Learned estimates of DFT results for possibly hypothetical materials (not simulated directly):

Nb₃Au₂ contact to SiGe(110) by ML-r2SCAN -> interfacial energy 0.47 J m⁻²
V₃B₂ contact to β-Ga₂O₃(100) by ML-r2SCAN -> interfacial energy 0.13 J m⁻²
YIn contact to AlAs(110) by ML-r2SCAN -> interfacial energy -0.51 J m⁻²
Pd₃Sn contact to Si(111) by ML-r2SCAN -> interfacial energy -0.12 J m⁻²
La₂Sn₅ contact to GaN(0001) by ML-r2SCAN -> interfacial energy 0.95 J m⁻²
YAu contact to AlSb(110) by ML-r2SCAN -> interfacial energy -0.02 J m⁻²
ScRh₃ contact to β-Ga₂O₃(001) by ML-r2SCAN -> interfacial energy -0.35 J m⁻²
CaAl₂ contact to BeTe(110) by ML-r2SCAN -> interfacial energy -0.43 J m⁻²
TaSn₂ contact to AlAs(110) by ML-r2SCAN -> interfacial energy 1.06 J m⁻²
LaB₆ contact to InGaP₂(001) by ML-r2SCAN -> interfacial energy 0.77 J m⁻²
Hf₃Si₂ contact to SiGe(110) by ML-r2SCAN -> interfacial energy 1.05 J m⁻²
ZrRu2 on Si(001) by ML-r2SCAN -> interfacial energy -0.26 J m⁻²
ZrGa2 on Cd2SeTe(110) by ML-r2SCAN -> interfacial energy 0.70 J m⁻²
Cr3Ge on ZnSe(001) by ML-r2SCAN -> interfacial energy 1.71 J m⁻²
ScGa₂ contact to InAlP₂(110) by ML-r2SCAN -> interfacial energy 0.28 J m⁻²
La3S4 on InAlAs2(001) by ML-r2SCAN -> interfacial energy 0.49 J m⁻²
ScAu contact to ZnO(0001̄) by ML-r2SCAN -> interfacial energy -4.10 J m⁻²
NiSi2 on AlGaN2(0001) by ML-r2SCAN -> interfacial energy 1.16 J m⁻²
Ni₂Si contact to AlSb(001) by ML-r2SCAN -> interfacial energy 1.16 J m⁻²
Nb₅Te₄ contact to Si(001) by ML-r2SCAN -> interfacial energy 0.82 J m⁻²
Rh₃Se₈ contact to GaSb(110) by ML-r2SCAN -> interfacial energy 0.34 J m⁻²
Ta₂AlC contact to Si(111), with interfacial C by ML-r2SCAN -> interfacial energy 0.63 J m⁻²
AuCu contact to AlGaAs₂(110) by ML-r2SCAN -> interfacial energy 0.79 J m⁻²
Mo2B on Ga2AsP(001) by ML-r2SCAN -> interfacial energy 1.46 J m⁻²
VB2 on BAs(001) by ML-r2SCAN -> interfacial energy 2.06 J m⁻²
Y3Ge5 on O-terminated diamond(110) by ML-r2SCAN -> interfacial energy -2.70 J m⁻²
WIr on ZnTe(001) by ML-r2SCAN -> interfacial energy 1.62 J m⁻²
Mg₃La contact to 3C-SiC(001) by ML-r2SCAN -> interfacial energy 1.46 J m⁻²
Er3Si5 on InGaP2(001) by ML-r2SCAN -> interfacial energy -0.20 J m⁻²
NiAs contact to CdZnTe₂(001) by ML-r2SCAN -> interfacial energy 0.88 J m⁻²
RhGa on H-terminated diamond(110) by ML-r2SCAN -> interfacial energy 0.34 J m⁻²
ScGa₂ contact to InAs(110) by ML-r2SCAN -> interfacial energy 0.35 J m⁻²